Estimated by a model fitted to DFT

Formula	Theory	Remark	Result
cubic ScRh3(110)/hexagonal Sr(0001)	estimated r2SCAN+rVV10	-	separation work 2.81 J m-2
tetragonal InBi(001)/cubic HfC(100)	estimated r2SCAN+rVV10	-	separation work 0.75 J m-2
rhombohedral Ti5Al2C3(0001)/hexagonal MoTe2(0001)	estimated r2SCAN+rVV10	this method failed a lab check: work of separation	separation work 2.09 J m-2
hexagonal Hf(10-10)/trigonal TiSe2(0001)	estimated r2SCAN+rVV10	-	separation work 2.31 J m-2
orthorhombic ZrSi(001)/cubic NaCl(100)	estimated r2SCAN+rVV10	this method failed a lab check: work of separation	separation work 0.46 J m-2
Ag(001) on KCl(110) (rock salt structure)	estimated r2SCAN+rVV10	this method failed a lab check: a work of adhesion's change between two substrates	ideal work of separation (W_sep) 0.44 J m-2
Pnma NiGe(101) on Pm-3m TiRu(100)	estimated r2SCAN+rVV10	-	separation work 4.29 J m-2
hexagonal Cd(0001)/cubic ThN(100)	estimated r2SCAN+rVV10	-	separation work 1.51 J m-2
hexagonal Zr(0001)/tetragonal CsAgO(110)	estimated r2SCAN+rVV10	this method failed a lab check: work of separation	separation work 2.19 J m-2
monoclinic Ir4Si5(001)/monoclinic TaSb2(001)	estimated r2SCAN+rVV10	-	separation work 3.03 J m-2
cubic BaF2(110)/tetragonal HgI2(001)	estimated r2SCAN+rVV10	-	separation work 0.19 J m-2
cubic Al(111)/monoclinic YNbO4(22-1)	estimated r2SCAN+rVV10	this method failed a lab check: work of separation	separation work 0.98 J m-2
tetragonal In(101)/tetragonal SrTiN2(001)	estimated r2SCAN+rVV10	this method failed a lab check: work of separation	separation work 0.78 J m-2
Fm-3m NbC(100) on P63/mmc MoS2(0001)	estimated r2SCAN+rVV10	this method failed a lab check: work of separation	separation work 0.69 J m-2
orthorhombic Nb3B4(001)/trigonal Ni2In3(0001)	estimated r2SCAN+rVV10	-	separation work 2.93 J m-2
cubic Cu3TaSe4(110)/cubic FeS2(100)	estimated r2SCAN+rVV10	-	separation work 0.71 J m-2